Estimates, from a fitted model

Each compound, then its ML-estimated band gap energy [eV]
CaP4O11 [P6322], 7.64
Bi4Br0.9Cl0.1I3O4, 1.75
Ag2In2SiO6, 2.80
Sr2FeNb0.5Ta0.5O6 [I4/m], 2.25
CaGeAs2, 1.12
Bi2BrO4Sc [P4/mmm], 2.42
HgMg3Ba2Se6, 2.46
La3Cr0.92Mo3.08O16F, 3.20
Zn1.95Ta0.05V2O7, 2.50
WO0.23Se1.77, 1.49
Sb2Se1.18S1.82, 1.38
Er0.85Ho0.15Ni0.96Sb, 0.17
SnCu2As2S6, 1.40
KZrAsO5, 4.75
Ga4SnS1.05Se5.95, 2.51
AgNa2PS4, 2.96
Ta3Yb2LaS2O16, 3.41
YbSb6S8, 0.91
Bi2Te2.35S0.65, 0.25
BaFPbBiS3, 1.29
Al3Li3SiSe3O5, 4.73
SrPNO2, 5.84
KEuSiTe4, 1.21
Cu3Ba6Si2Br6O10, 2.58